Formula, Symmetry, System, Functional, Surface energy per unit area [J/m^2]
NaCa2SbO, "P4/mmm, No. 123", (101)-oriented surface, ML-r2SCAN+rVV10, 1.0
In3Ta2S4, "R-3m, No. 166", (10-14)-oriented surface, ML-r2SCAN, 0.5
Hf3VPd4Pb4, "P-43m, No. 215", (310)-oriented surface, ML-r2SCAN, 1.4
YRuIrGa2, "I-4m2, No. 119", (103)-oriented surface, ML-r2SCAN, 1.6
GaO(OH), "Cmc2_1, No. 36", (100)-oriented surface, ML-r2SCAN+U, 0.7
BaCuBe12, "Fm-3c, No. 226", (100)-oriented surface, ML-r2SCAN, 1.4
YCr3Fe2O9, "P1, No. 1", (111)-oriented surface, ML-r2SCAN+U, 1.5
HgCd16Be15Te32, "I-4m2, No. 119", (211)-oriented surface, ML-r2SCAN, 0.4